1. TaRuGa₁₁ [C2/m]: ML-DFT (r2SCAN) elastic stiffness C11 167 GPa
2. Ca₃Sr₅Se₈ [R-3m]: ML-DFT (r2SCAN) elastic stiffness C11 87 GPa
3. SrBe₂Pt₂ [Cmcm]: ML-DFT (r2SCAN) elastic stiffness C11 162 GPa
4. Sc₃MgLu₂ [P4/mmm]: ML-DFT (r2SCAN) elastic stiffness C11 90 GPa
5. TeBeO₂ [P4/mmm]: ML-r2SCAN+rVV10 elastic stiffness C11 255 GPa
6. YAg2Si [Pc]: ML-DFT (r2SCAN) elastic stiffness C11 145 GPa
7. O₄H₁₂AlN [P2₁/c]: ML-r2SCAN+rVV10 elastic stiffness C11 30 GPa
8. Zr₂NiPdFe₂Ga₂ [P-4m2]: ML-DFT (r2SCAN) elastic stiffness C11 229 GPa
9. NaYbSiS₄ [Pnma]: ML-DFT (r2SCAN) elastic stiffness C11 58 GPa
10. Hf₂TiNb₂AlAg₄B₄ [P-1]: ML-DFT (r2SCAN) elastic stiffness C11 291 GPa
11. BaCoIn [P2₁/c]: ML-DFT (r2SCAN) elastic stiffness C11 48 GPa
12. YNi₄Au [F-43m]: ML-DFT (r2SCAN) elastic stiffness C11 249 GPa